Machine-learning estimates, not calculations

1. m-hafnium(IV) oxide, As_Hf–Ca_Hf center: ML-estimated HSE06 hybrid DFT (remark: shallow levels aren't counted) E(+1/-1) - E_VBM 1.16 eV
2. α-Al2O3 (space group R-3c), Sb on Al's site next to interstitial Cl: ML-estimated HSE06 hybrid DFT (remark: shallow levels aren't counted) E(+3/+2) - E_VBM 2.27 eV
3. 3C-SiC (space group F-43m), Al on Si's site next to Ge on Si's site: ML-predicted HSE06 hybrid DFT (remark: shallow levels aren't counted) E(0/-1) - E_VBM 0.26 eV
4. low quartz (silicon(IV) oxide), Al_Si–N_O center: ML-HSE06 hybrid DFT (remark: shallow levels aren't counted) E(+2/+1) - E_VBM 0.9 eV